compound & symmetry & method & result \\
\hline
AuPtCu$_{2}$Sc$_{4}$ & P4mm & ML-DFT (r2SCAN) & energy of the lowest plasmon mode 12.5 eV \\
Ga$_{2}$ZnCo & P4/mmm & ML-DFT (r2SCAN) & Im ε$_{inter}$ at ħω = 0.5 eV 16.5 \\
Ni$_{2}$Sn$_{2}$RaF$_{10}$ & Pca2$_{1}$ & ML-r²SCAN + spin-orbit coupling & valence-band spin-splitting strength α$_{v}$ 0.0723 eV Å \\
Zn$_{8}$HfCu$_{2}$ & I-4 & ML-DFT (r2SCAN) & absorption cross section per unit volume of a small sphere in water from 700 to 1350 nm 3.43 μm²/μm³ \\